Estimates, from a fitted model

# ML-estimated bulk modulus [GPa]; ML-estimated θ_D [K]; ML-estimated melting temperature [K]; ML-estimated highest phonon frequency [cm⁻¹]; ML-estimated room-temperature thermal conductivity [W/(m K)]
La0.8Sr0.2V2Al20: 94 454 1278 410 14
Y10Ir0.7Cd3.3: 54 226 1306 170 1.1
Sr2PIrO6: 152 365 1757 950 2.8
boron selenide: 18.3 204 762 900 9
GdCo4B4: 210 554 1832 750 17
Rb3FeNiSe4: 19.7 158 986 300 1.0
Ca4Ge7O18: 157 563 1725 830 5.9
I2O7: 28.2 275 465 910 5.6
Zr6AuSb2: 115 290 2081 230 11
Fe2Mo3N: 286 445 1729 560 8
HfTe: 107 279 2238 180 5.0
MgCuO2: 133 574 1874 580 10
Ho0.1Y0.9: 41.1 225 1635 150 9
Ti2SiAl3: 117 613 1743 420 24
magnesium zirconate (R-3, rhombohedral): 157 608 2317 680 7.6
Ga0.99Fe0.01HO2: 127 610 1264 2200 6.0
H5O6Re (C2/m, monoclinic): 17.6 252 447 2900 1.9
Sr4CaCuSe2S4: 53 291 1653 290 1.4
K0.83Mn0.05Co1.67Se2: 30.8 181 1123 300 1.5
Bi2TeIn: 36.5 136 652 110 3.5
boron monoselenide: 41.0 341 1281 1000 80
SrZrV2O8: 67 391 1783 950 3.0
Li3MnH5 (I4/mcm, tetragonal): 33.6 593 798 1400 3.9
Nb5Sn4: 138 327 1859 280 6.4